ML-r2SCAN with HSE06 band edges gives the ZrRh$_{3}$/CdS(0001) interface (remark: this method failed a lab check) a Φ$_{Bn}$ of -0.2 eV.

ML-r2SCAN with HSE06 band edges predicts that the RhTe/GaSb(001) interface (remark: this method failed a lab check) has a Φ$_{Bn}$ of 0.5 eV.

ML-r2SCAN with HSE06 band edges gives MoIr on AlGaSb2(001) (remark: this method failed a lab check) a Φ$_{Bn}$ of 0.5 eV.

ML-r2SCAN with HSE06 band edges predicts that the Ti$_{3}$SiC$_{2}$/O-terminated diamond(001) interface (remark: this method failed a lab check) has a Φ$_{Bn}$ of 3.7 eV.

ML-r2SCAN with HSE06 band edges predicts that HfN on 4H-SiC(000-1) (remark: this method failed a lab check) has a Φ$_{Bn}$ of 1.0 eV.

ML-r2SCAN with HSE06 band edges gives NbO on Si(111), with segregated Sb (remark: this method failed a lab check) a Φ$_{Bn}$ of 0.3 eV.

ML-r2SCAN with HSE06 band edges predicts that the Ta$_{2}$B/O-terminated diamond(111) interface (remark: this method failed a lab check) has a Φ$_{Bn}$ of 3.1 eV.

ML-r2SCAN with HSE06 band edges predicts that the ScGa$_{3}$/SiGe(001) interface (remark: this method failed a lab check) has a Φ$_{Bn}$ of 0.4 eV.

ML-r2SCAN with HSE06 band edges gives the Hf$_{5}$Ge$_{3}$/diamond(110) interface (remark: this method failed a lab check) a Φ$_{Bn}$ of 4.3 eV.

ML-r2SCAN with HSE06 band edges gives the LaPt$_{5}$/diamond(110) interface (remark: this method failed a lab check) a Φ$_{Bn}$ of 4.1 eV.

ML-r2SCAN with HSE06 band edges gives the ScNi$_{5}$/β-Ga$_{2}$O$_{3}$(100) interface (remark: this method failed a lab check) a Φ$_{Bn}$ of 0.2 eV.

ML-r2SCAN with HSE06 band edges predicts that the ZrRu/InGaAs$_{2}$(110) interface (remark: this method failed a lab check) has a Φ$_{Bn}$ of -0.2 eV.